# A fitted model's guesses for real and hypothetical materials (not simulated directly)

We ran ML-r²SCAN+rVV10 on InTaSe4 in P2/m and found that its ωp is 0.64 eV.

When Cu2 La3 Pd2 Sn4 in Immm, #71 is calculated with ML-DFT (r2SCAN), the ωp is 3.17 eV.